formula, space group, system, theory, remark, transition level above valence band (0/-1) [eV]
rhombohedral InScSe2, #160, H at an interstitial site (H_i), ML-r2SCAN+rVV10 with HSE06 band edges, further charges may be stable, 0.00